Output of a DFT surrogate for materials that may not exist (not first-principles results)

Within ML-r²SCAN and r²SCAN+rVV10, tetragonal Li₂NaPS₄ [I4̄2m] is found to have an electronic dielectric constant of 4.00. Within ML-DFT-HSE06, rhombohedral YLa₂Li₃Na₆S₉ [R3̄] is found to have an electronic dielectric constant of 4.19. Within ML-r²SCAN+U, hexagonal Ti₃Ba₂O₈ [P6₃mc] is found to have an electronic dielectric constant of 4.58. Within ML-DFT-HSE06, trigonal Ti₂GeO₆ [P3̄1m] is found to have an electronic dielectric constant of 5.54. Within ML-DFT-HSE06, tetragonal ZnLiKSe₂ [I4̄m2] is found to have an electronic dielectric constant of 4.62. rhombohedral LaLi₃S₃ [R3̄] was studied in ML-DFT-HSE06, where its electronic dielectric constant equals 4.27. Within ML-DFT-HSE06, double perovskite OsNd₂LiO₆ is found to have an electronic dielectric constant of 4.64. tetragonal WTbO₄F [P4̄] was studied in ML-DFT-HSE06, where its electronic dielectric constant equals 3.25.